Estimates, from a fitted model

Columns: ML-estimated bandgap [eV]; ML-estimated average atomic volume [Å³ per atom]
Nb1.8Sb0.2O5, 3.40, 13.58
C2GeH6S, 4.96, 12.48
cesium zinc bromide (CsZn2Br3) (Cmcm), 4.21, 33.1
Rb2P2PdSe6, 1.68, 29.2
LaCsSiS4, 4.03, 27.8
sodium potassium arsenide (Na2KAs), 1.02, 26.2
Zn0.66Cd0.34Se, 2.25, 24.4
K2Dy2Zr3O10, 4.96, 14.22
mercury gallium telluride, 1.30, 31.0
silver iron bismuth oxide (AgFe2BiO5), 1.85, 12.74
Yb0.5Lu0.5Sb2S4, 1.05, 24.1
CuSe2C2O6F6, 3.43, 13.45
Ga2GeK0.32Na1.68S6, 3.25, 23.7
Be2Bi6Tl6Ge3Se20, 0.88, 27.9
CuSm3Rb2Br2F11, 3.30, 17.70
KTb4Si2BiO12, 3.87, 13.68
Cu0.0094Ag0.0006Bi2Te2Se, 0.28, 32.3
zinc cadmium sulfide (Zn0.9Cd0.1S), 3.39, 20.3
rubidium cesium mercury bromide (RbCs4Hg3Br11), 3.14, 38.6
Sb0.2GaAs0.8, 0.96, 23.8
cadmium zinc oxide (Cd0.7Zn0.3O) (Fm-3m), 2.70, 12.08
BaGa2Ge0.03Sn0.97Se6, 2.11, 27.8
ZnOF, 4.78, 10.96
copper aluminum gallium telluride (CuAl0.89Ga0.11Te2), 1.93, 27.0